Learned estimates of DFT results for possibly hypothetical materials.

At the ML-r²SCAN+U level, Sr$_{2}$GaMoO$_{6}$ (space group P2$_{1}$/c, #14) shows a v$_{m}$ of 4.02 km s⁻¹.
At the ML-r2SCAN level, Hf$_{3}$ThSb$_{2}$P$_{2}$ (space group P3m1, #156) shows a v$_{m}$ of 2.85 km s⁻¹.
According to ML-r²SCAN+U, MgAl6SiO12 (space group P-1) has a v$_{m}$ of 6.39 km s⁻¹.
At the ML-r²SCAN+U+rVV10 level, Al2GeI8 (space group C2/c) shows a v$_{m}$ of 1.25 km s⁻¹.
At the ML-r2SCAN level, La$_{2}$RuTi$_{3}$ (space group P6$_{3}$/mmc, #194) shows a v$_{m}$ of 2.10 km s⁻¹.
At the ML-r2SCAN level, CoCrSe$_{2}$ (space group Pmm2, #25) shows a v$_{m}$ of 2.06 km s⁻¹.
At the ML-r²SCAN+rVV10 level, Tl$_{3}$VS$_{4}$ (space group Cc, #9) shows a v$_{m}$ of 1.27 km s⁻¹.
At the ML-r2SCAN level, MgAu$_{6}$Al$_{5}$ (space group Immm, #71) shows a v$_{m}$ of 1.62 km s⁻¹.
At the ML-r2SCAN level, BaSr$_{3}$Sn$_{3}$P$_{2}$Pd$_{10}$ (space group Cmmm, #65) shows a v$_{m}$ of 2.20 km s⁻¹.
According to ML-r2SCAN, YRh$_{4}$In$_{3}$ (space group P4/mmm, #123) has a v$_{m}$ of 2.76 km s⁻¹.
At the ML-r²SCAN+rVV10 level, TaSe$_{4}$ (space group C2/c, #15) shows a v$_{m}$ of 1.57 km s⁻¹.
At the ML-r2SCAN level, Mn3Zn4Cr3Cu6Rh12 (space group Cm) shows a v$_{m}$ of 3.07 km s⁻¹.
At the ML-r2SCAN level, V$_{4}$ZnPt$_{3}$ (space group I4/mmm, #139) shows a v$_{m}$ of 3.05 km s⁻¹.
At the ML-r2SCAN level, Sc$_{3}$Sn$_{2}$ (space group C2/c, #15) shows a v$_{m}$ of 3.15 km s⁻¹.
At the ML-r2SCAN level, HfMo$_{3}$Ni$_{2}$ (space group P4/mmm, #123) shows a v$_{m}$ of 3.00 km s⁻¹.
According to ML-r2SCAN, ScGa$_{6}$Ge$_{6}$ (space group Pnnm, #58) has a v$_{m}$ of 3.06 km s⁻¹.
According to ML-r²SCAN+rVV10, Ba3Sr3Sc2GeC (space group P212121) has a v$_{m}$ of 1.93 km s⁻¹.
At the ML-r2SCAN level, Ba2Mg2GeSi (space group P4mm) shows a v$_{m}$ of 2.74 km s⁻¹.
At the ML-r2SCAN level, La$_{4}$TlCu$_{3}$Si$_{3}$Ni$_{8}$Pd (space group P-4m2, #115) shows a v$_{m}$ of 2.20 km s⁻¹.
At the ML-r2SCAN level, Zr3Cu5 (space group P21) shows a v$_{m}$ of 2.49 km s⁻¹.
According to ML-r2SCAN, ordered LaGe$_{0.5}$Sn$_{2.5}$ (space group Amm2, #38) has a v$_{m}$ of 2.40 km s⁻¹.
According to ML-r²SCAN+rVV10, Ba$_{7}$La$_{3}$Si$_{3}$Ni$_{3}$Bi$_{6}$Au$_{2}$ (space group P6$_{3}$mc, #186) has a v$_{m}$ of 2.00 km s⁻¹.
At the ML-r2SCAN level, Ca$_{2}$Zn$_{4}$Ga$_{3}$Al (space group P-4m2, #115) shows a v$_{m}$ of 3.00 km s⁻¹.
According to ML-r2SCAN, BaIrPtAl2 (space group P4/nmm) has a v$_{m}$ of 2.20 km s⁻¹.
According to ML-r2SCAN, W2AuZn3 (space group Pmm2) has a v$_{m}$ of 2.70 km s⁻¹.
According to ML-r2SCAN, NaSrAcTaAgS$_{9}$ (space group P2$_{1}$, #4) has a v$_{m}$ of 2.12 km s⁻¹.
At the ML-r2SCAN level, Gd$_{4}$Al$_{4}$Sn$_{2}$B$_{2}$C (space group P-3c1, #165) shows a v$_{m}$ of 3.41 km s⁻¹.
According to ML-r2SCAN, Hf2MoAg (space group P4/mmm) has a v$_{m}$ of 2.21 km s⁻¹.
According to ML-r2SCAN, VPd$_{2}$Ag (space group I4/mmm, #139) has a v$_{m}$ of 2.72 km s⁻¹.
At the ML-r2SCAN level, Ti$_{2}$CrNi (space group P4/mmm, #123) shows a v$_{m}$ of 3.36 km s⁻¹.
At the ML-r2SCAN level, VNi$_{5}$Hg$_{3}$Pd$_{9}$Pt$_{6}$ (space group I4/mmm, #139) shows a v$_{m}$ of 2.22 km s⁻¹.
According to ML-r2SCAN, TiNi$_{3}$ (space group P-1, #2) has a v$_{m}$ of 3.55 km s⁻¹.